Formula, Symmetry, System, Method, Remark, Result
SiGe with an a-Sc0.8Hf0.2O0.97N0.42 overlayer, -, -, ML-r²SCAN with hybrid band edges, a learned potential made the glass; this method failed a lab check, conduction band offset (Sc0.8Hf0.2O0.97N0.42 relative to SiGe) 1.49 eV
Zr2Sc4CuSi2Ir, P3m1, (11-20) surface, ML-DFT-r2SCAN, -, surface energy per unit area 1.56 J/m^2
InP with an a-Ta0.9La0.1O2.4 overlayer, -, -, ML-r²SCAN with hybrid band edges, a learned potential made the glass; this method failed a lab check, conduction band offset (Ta0.9La0.1O2.4 relative to InP) 1.93 eV
Zn8Ga2Al, C2/m, -, ML-DFT-r2SCAN, -, Drude plasma energy ħΩ_p 8.20 eV